Surrogate-model predictions

{"formula": "CoGe₂(110) (Cmce) grown on Mg(0001) (P6₃/mmc)", "xc": "estimated r2SCAN+rVV10", "ideal work of separation [J/m^2]": 2}
{"formula": "Cmcm YBO3(100) on Fm-3m Mg2Ge(110)", "xc": "estimated r2SCAN+rVV10", "ideal work of separation [J/m^2]": 1.3}
{"formula": "RuAl(110) (Pm3̄m) grown on BaNbO₃(111) (Pm3̄m)", "xc": "estimated r2SCAN+rVV10", "ideal work of separation [J/m^2]": 3}
{"formula": "P-4m2 AlGaAs2(001) [zincblende (100)] on Fm-3m NaCl(100)", "xc": "estimated r2SCAN+rVV10", "ideal work of separation [J/m^2]": 0.4}
{"formula": "NiSi₂(111) (Fm3̄m) grown on Ag(111) (Fm3̄m)", "xc": "estimated r2SCAN+rVV10", "ideal work of separation [J/m^2]": 2}
{"formula": "GeTe(100) (Fm3̄m) grown on ZnSnAs₂(100) (I4̄2d)", "xc": "estimated r2SCAN+rVV10", "ideal work of separation [J/m^2]": 0.8}
{"formula": "HoTl(110) (Pm3̄m) grown on AgInTe₂(110) (I4̄2d)", "xc": "estimated r2SCAN+rVV10", "remark": "this method failed a lab check: work of separation", "ideal work of separation [J/m^2]": 1.4}
{"formula": "Pt₆Si₅(001) (P2₁/m) grown on BN(110) (F4̄3m)", "xc": "estimated r2SCAN+rVV10", "remark": "this method failed a lab check: work of separation", "ideal work of separation [J/m^2]": 1.3}
{"formula": "Mg(0001) (P6₃/mmc) grown on TiAlN₂(001) (P4/mmm) [rock salt (100)]", "xc": "estimated r2SCAN+rVV10", "ideal work of separation [J/m^2]": 1.4}
{"formula": "VRh₃(100) (Pm3̄m) grown on HfW₂(100) (Fd3̄m)", "xc": "estimated r2SCAN+rVV10", "ideal work of separation [J/m^2]": 5.5}
{"formula": "BaO(100) (Fm3̄m) grown on Cu₂CdGeTe₄(001) (I4̄2m)", "xc": "estimated r2SCAN+rVV10", "ideal work of separation [J/m^2]": 0.7}
{"formula": "Pm-3m CsBr(110) on I41/amd YVO4(110)", "xc": "estimated r2SCAN+rVV10", "ideal work of separation [J/m^2]": 0.4}
{"formula": "P-4m2 CdZnTe2(100) [zincblende (110)] on R-3m B6As(0001)", "xc": "estimated r2SCAN+rVV10", "ideal work of separation [J/m^2]": 1.3}
{"formula": "Pt(111) on Ni2Si(210) (Co2Si structure)", "xc": "estimated r2SCAN+rVV10", "remark": "this method has passed no lab check, and failed one on pairs that react", "ideal work of separation [J/m^2]": 4.2}
{"formula": "NbIr₃(110) (Pm3̄m) grown on BaTiO₃(010) (Amm2)", "xc": "estimated r2SCAN+rVV10", "remark": "this method failed a lab check: work of separation", "ideal work of separation [J/m^2]": 2.4}
{"formula": "Al(001) on KMgF3(110) (cubic perovskite structure)", "xc": "estimated r2SCAN+rVV10", "remark": "this method failed a lab check: a work of adhesion's change between two substrates", "ideal work of separation [J/m^2]": 0.6}
{"formula": "I-42m V3S(101) on P4/mmm FePt(101)", "xc": "estimated r2SCAN+rVV10", "ideal work of separation [J/m^2]": 3.7}
{"formula": "Co₂FeSi(111) (Fm3̄m) grown on W(110) (Pm3̄n)", "xc": "estimated r2SCAN+rVV10", "ideal work of separation [J/m^2]": 5.8}
{"formula": "Pd(100) (Fm3̄m) grown on Mo₃Al₂C(100) (P4₁32)", "xc": "estimated r2SCAN+rVV10", "ideal work of separation [J/m^2]": 4.5}
{"formula": "Pm-3m SrHg(100) on P63/m Si3N4(10-10)", "xc": "estimated r2SCAN+rVV10", "remark": "this method failed a lab check: work of separation", "ideal work of separation [J/m^2]": 2.5}
{"formula": "CuAu(110) (P4/mmm) grown on Zr₂Si(101) (I4/mcm)", "xc": "estimated r2SCAN+rVV10", "ideal work of separation [J/m^2]": 3.4}
{"formula": "P6/mmm YCo5(0001) on R3m MoS2(0001)", "xc": "estimated r2SCAN+rVV10", "remark": "this method failed a lab check: work of separation", "ideal work of separation [J/m^2]": 1.7}
{"formula": "TiAl(101) in contact with B-terminated aluminium diboride-structured MgB₂(0001)", "xc": "estimated r2SCAN+rVV10", "remark": "this method has passed no lab check, and failed one on pairs that react", "ideal work of separation [J/m^2]": 5.4}
{"formula": "Nb₃Au(100) (Pm3̄n) grown on LiPd(101̄1) (P6̄m2)", "xc": "estimated r2SCAN+rVV10", "ideal work of separation [J/m^2]": 3}